Calculated results with some random noise added

orthorhombic HfO2 in Pca2_1, N–C defect pair (N_O–C_O)
functional: approximate hybrid DFT (HSE06)
E_bind (neutral pair from neutral constituents, energy released on pairing): 3.14 eV